Surrogate-model predictions

| compound | method | remark | result |
|---|---|---|---|
| Fddd TiSi2 (111) covered by Fm-3m ThP (100) | ML-predicted r2SCAN+rVV10 | - | ideal work of separation (W_sep) 1.5 J/m^2 |
| P-421c Pd4S(100) on Pnnm Pd2B(101) | ML-predicted r2SCAN+rVV10 | - | ideal work of separation (W_sep) 3.8 J/m^2 |
| Pm-3m NiAl (110) covered by Im-3m Ra (100) | ML-predicted r2SCAN+rVV10 | - | ideal work of separation (W_sep) 1.3 J/m^2 |
| P4_2/mnm RuO2 (110) covered by R32 Ni3Se2 (01-12) | ML-predicted r2SCAN+rVV10 | - | ideal work of separation (W_sep) 0.8 J/m^2 |
| I4/mmm TiAl3(112) on Pna21 LiB3O5(210) | ML-predicted r2SCAN+rVV10 | this method failed a lab check: work of separation | ideal work of separation (W_sep) 1 J/m^2 |
| Rh (111) on CdF2 (110) | ML-predicted r2SCAN+rVV10 | this method failed a lab check: a work of adhesion's change between two substrates | separation work 1.2 J/m^2 |
| P-3m1 PtSe2(0001) on P42/m La2Pd2O5(100) | ML-predicted r2SCAN+rVV10 | this method failed a lab check: work of separation | ideal work of separation (W_sep) 0.5 J/m^2 |
| Immm Sr2PdO3 (001) covered by Fm-3m Pd (100) | ML-predicted r2SCAN+rVV10 | this method failed a lab check: work of separation | ideal work of separation (W_sep) 1.1 J/m^2 |